Estimates for ideal, clean interfaces

With ML-r²SCAN+rVV10, we obtain for a film of cubic thorium mononitride (111) on trigonal platinum diselenide (0001) a work of separation of 3.01 J/m².

With ML-r²SCAN+rVV10, we obtain for a film of cubic thorium mononitride (100) on trigonal lithium hexafluorozirconate (10-11) (remark: this method failed a lab check: work of separation) a work of separation of 0.86 J/m².

With ML-r²SCAN+rVV10, we obtain for a film of orthorhombic scandium monogermanide (111) on antiperovskite Ti<sub>3</sub>InN(100) a work of separation of 2.79 J/m².

With ML-r²SCAN+rVV10, we obtain for a film of monoclinic gallium(III) selenide (010) on tetragonal copper aluminum disulfide (101) a work of separation of 0.47 J/m².

With ML-r²SCAN+rVV10, we obtain for a film of hexagonal thulium(10-10) on tetragonal dinickel boride (110) a work of separation of 4.3 J/m².

Calculations on a film of cubic BaNbO<sub>3</sub>(100) on zinc-blende aluminum antimonide (100) with ML-r²SCAN+rVV10 (remark: this method failed a lab check: work of separation) yield a work of separation of 1.51 J/m².

With ML-r²SCAN+rVV10, we obtain for a film of hexagonal boron nitride (0001) on rhombohedral Ba<sub>3</sub>As<sub>2</sub>O<sub>8</sub>(0001) a work of separation of 0.38 J/m².

Calculations on a film of orthorhombic chrome carbide (100) on cubic LaPb<sub>3</sub>(100) with ML-r²SCAN+rVV10 yield a work of separation of 2.39 J/m².

Calculations on a film of trigonal silica(10-11) on cubic silver oxide (100) with ML-r²SCAN+rVV10 yield a work of separation of 1.91 J/m².

With ML-r²SCAN+rVV10, we obtain for a film of cubic zirconium carbide (100) on cubic TiRu(100) a work of separation of 3.45 J/m².

Calculations on a film of rhombohedral Ca<sub>2</sub>PI(0001) on zinc-blende zinc telluride (110) with ML-r²SCAN+rVV10 yield a work of separation of 0.15 J/m².

Calculations on an AgMg(110)/niobium monoboride (111) (CrB structure) stack with ML-r²SCAN+rVV10 (remark: this method has passed no lab check, and failed one on pairs that react) yield a work of separation of 2.62 J/m².

Calculations on a film of cubic cobalt disilicide (111) on cubic strontium selenide (100) with ML-r²SCAN+rVV10 (remark: this method failed a lab check: work of separation) yield a work of separation of 0.68 J/m².

Calculations on a film of orthorhombic lanthanum yttrium oxide (001) on cubic zirconia(110) with ML-r²SCAN+rVV10 yield a work of separation of 2.49 J/m².

Calculations on a film of hexagonal technetium(10-10) on trigonal magnesium chloride (0001) with ML-r²SCAN+rVV10 (remark: this method failed a lab check: work of separation) yield a work of separation of 0.33 J/m².

With ML-r²SCAN+rVV10, we obtain for a film of cubic scandium dodecaboride (111) on hexagonal potassium antimonide (0001) (remark: this method failed a lab check: work of separation) a work of separation of 1.09 J/m².

With ML-r²SCAN+rVV10, we obtain for a film of α-Pt<sub>2</sub>Si(112) on tetragonal Cr<sub>5</sub>B<sub>3</sub>(101) a work of separation of 4.01 J/m².

With ML-r²SCAN+rVV10, we obtain for a silver(001)/beryllium oxide (10−10) (wurtzite structure) stack (remark: this method failed a lab check: a work of adhesion's change between two substrates) a work of separation of 0.58 J/m².

With ML-r²SCAN+rVV10, we obtain for a film of hexagonal tungsten mononitride (10-12) on orthorhombic cobalt monoboride (210) a work of separation of 4.93 J/m².

With ML-r²SCAN+rVV10, we obtain for Fm-3m Cu(100) on Fm-3m RbF(100) (remark: this method failed a lab check: work of separation) a work of separation of 0.36 J/m².

Calculations on P6/mmm TaB2(10-11) on P4/mmm TiAl(001) with ML-r²SCAN+rVV10 yield a work of separation of 4.77 J/m².

Calculations on a film of hexagonal LaCu<sub>2</sub>(0001) on tetragonal TiGa<sub>3</sub>(001) with ML-r²SCAN+rVV10 yield a work of separation of 2.76 J/m².

Calculations on a lithium(110)/lanthanum aluminate (11−20) (rhombohedral perovskite structure) stack with ML-r²SCAN+rVV10 (remark: this method failed a lab check: a work of adhesion's change between two substrates) yield a work of separation of 1.31 J/m².

With ML-r²SCAN+rVV10, we obtain for a film of hexagonal Sc<sub>5</sub>Si<sub>3</sub>(10-10) on rhombohedral CaSnF<sub>6</sub>(01-12) (remark: this method failed a lab check: work of separation) a work of separation of 4.18 J/m².

With ML-r²SCAN+rVV10, we obtain for a film of hexagonal aluminum diboride (0001) on post-perovskite CaPtO<sub>3</sub>(110) (remark: this method failed a lab check: work of separation) a work of separation of 5.34 J/m².

Calculations on a film of tetragonal bismuth oxychloride (001) on hexagonal BaAgP(10-10) with ML-r²SCAN+rVV10 yield a work of separation of 0.36 J/m².

With ML-r²SCAN+rVV10, we obtain for a film of cubic cesium auride (110) on orthorhombic lanthanum scandate (001) a work of separation of 0.81 J/m².

With ML-r²SCAN+rVV10, we obtain for a film of perovskite neodymium scandate (001) on tetragonal copper indium diselenide (110) a work of separation of 1.16 J/m².

Calculations on a Cu<sub>3</sub>Au(111)/tantalum monoboride (101) (CrB structure) stack with ML-r²SCAN+rVV10 (remark: this method has passed no lab check, and failed one on pairs that react) yield a work of separation of 3.47 J/m².

With ML-r²SCAN+rVV10, we obtain for a film of tetragonal Ti<sub>5</sub>Si<sub>4</sub>(001) on monoclinic tantalum diarsenide (20-1) a work of separation of 2.64 J/m².

Calculations on a film of cubic barium stannate (110) on tetragonal silver aluminum sulfide (101) with ML-r²SCAN+rVV10 yield a work of separation of 1.04 J/m².

Calculations on Fd-3m PrPt2(111) on Fm-3m Ba2MgWO6(111) with ML-r²SCAN+rVV10 (remark: this method failed a lab check: work of separation) yield a work of separation of 2.42 J/m².